Estimates for ideal, clean interfaces

With ML-predicted r2SCAN+rVV10, we obtain for P4/mmm NbIr(101) on I4/m Nb5Te4(110) an interfacial work of separation of 2 J/m2.

Calculations on P6/mmm LaZn5(10-10) on P-3m1 TiTe2(0001) with ML-predicted r2SCAN+rVV10 yield an interfacial work of separation of 1.4 J/m2.